Estimated by a model fitted to DFT

crystal	functional	remark	work of separation [J/m²]
tetragonal MgF₂ (101) covered by orthorhombic BaPdS₂ (010)	ML-r2SCAN+rVV10	-	0.42
Ru(0001) on IrO2(101) (rutile structure)	ML-r2SCAN+rVV10	this method has passed no lab check, and failed one on pairs that react	3.54
Pnma Nb2C(100) on Pmn21 Cu2ZnSiS4(010)	ML-r2SCAN+rVV10	this method failed a lab check: work of separation	2.1
Cmcm ZrSi(010) on Fm-3m Al(111)	ML-r2SCAN+rVV10	-	2.14